Surrogate-model predictions

{"formula": "silicon", "case": "Se_Si–Fe_i pair", "xc": "estimated HSE", "remark": "shallow levels aren't counted", "(+1/0) charge transition level above the VBM [eV]": 0.76}
{"formula": "monoclinic ZrO2", "sg": "P21/c", "case": "Fe on Zr's site next to I on O's site", "xc": "ML-HSE", "remark": "shallow levels aren't counted", "(+4/+3) charge transition level above the VBM [eV]": 0.25}
{"formula": "wurtzite beryllia", "case": "C_i–F_i pair", "xc": "estimated HSE", "remark": "shallow levels aren't counted", "(+1/0) charge transition level above the VBM [eV]": 4.28}
{"formula": "wurtzite GaN", "sg": "P63mc", "case": "Mg on Ga's site next to interstitial Cu", "xc": "surrogate HSE", "remark": "shallow levels aren't counted", "(+1/0) charge transition level above the VBM [eV]": 1.2}
{"formula": "bixbyite indium sesquioxide", "case": "C_O–Ta_In pair", "xc": "estimated HSE", "remark": "shallow levels aren't counted", "(+4/+2) charge transition level above the VBM [eV]": 1.86}
{"formula": "2H-WSe2", "sg": "P63/mmc", "case": "C on Se's site next to interstitial Na", "xc": "ML-predicted HSE", "remark": "shallow levels aren't counted", "(0/−1) charge transition level above the VBM [eV]": 0.69}
{"formula": "zinc-blende GaAs", "sg": "F-43m", "case": "N on As's site next to interstitial F", "xc": "surrogate HSE", "remark": "shallow levels aren't counted", "(+1/−1) charge transition level above the VBM [eV]": 0.32}
{"formula": "ferroelectric orthorhombic hafnium dioxide", "case": "Al_Hf–Mo_Hf pair", "xc": "ML-estimated HSE", "remark": "shallow levels aren't counted", "(−5/−6) charge transition level above the VBM [eV]": 6}